Estimated by a model fitted to DFT

compound & theory & remark & work of separation [J/m²] \\
\hline
HfO2(100) (P42/nmc)/BiOF(001) (P4/nmm) junction & ML-estimated r2SCAN+rVV10 & - & 0.84 \\
BN(110) (F-43m)/Zn2SnO4(100) (Imma) [spinel (110)] junction & ML-estimated r2SCAN+rVV10 & - & 1.86 \\
HfSi(210) (Pnma)/TbZn(110) (Pm-3m) junction & ML-estimated r2SCAN+rVV10 & - & 2.43 \\
Fm-3m Al(111) on P63/m Si3N4(10-10) & ML-estimated r2SCAN+rVV10 & this method failed a lab check: work of separation & 2.25 \\